About these data: all values are estimated by a machine-learned model of the named method and are neither calculated nor measured. Some random noise has been added.

ML-HSE06 pair binding energy (neutral charge states, negative if unbound) for substitutional Zr on the Si site immediately neighbouring the Ba_Si substitutional defect in SiGe (F-43m): 1.3 eV.
[ML-HSE06] The total vacancy-dopant binding energy for a complex of one vacancy and one Sb and two Zn on adjoining lattice sites in silicon (remark: all defects neutral) is about 5.53 eV.
Estimated interstitial-to-cluster binding energy for the Na interstitial attached to the vacancy-dopant cluster ZnV in germanium (remark: all defects neutral) (ML-HSE06): 1.82 eV.
For interstitial Zr immediately neighbouring substitutional Sb on the Si site in silicon, the defect binding energy (pair and separate parts all uncharged, positive means bound) at the ML-HSE06 level of theory is 0.64 eV.
Here the interstitial trapping energy (energy before capture minus energy after, neutral charge states throughout) for the N interstitial trapped by a vacancy decorated with two Al on adjacent substitutional sites in silicon is given by ML-HSE06 as 4.9 eV.
We report the ML-HSE06 binding energy (drop in energy from two distant neutral defects to one neutral pair) for the Bi-on-Ge substitution and the N interstitial on neighbouring sites in germanium as 1.2 eV.
When the complex formed when interstitial B joins a monovacancy with three Mg substituted in its first shell in Si (Fd-3m) is treated with ML-HSE06, the interstitial trapping energy (energy before capture minus energy after, neutral charge states throughout) is 2.6 eV.
For the pair dissociation energy (energy needed to split the neutral pair into isolated neutral defects) for Si with an extra Sc atom between lattice sites sitting right next to substitutional Ca, the ML-HSE06 value is about 2.60 eV.
